Estimated by a model fitted to DFT

compound; functional; remark; interface separation energy [J/m2]
cubic YP(100)/orthorhombic perovskite BaTiO3(100) stack; ML-estimated r²SCAN+rVV10; this method failed a lab check: work of separation; 1.99
I41/amd YSi2(001) on Fd-3m Pd13Te3(100); ML-estimated r²SCAN+rVV10; -; 3.79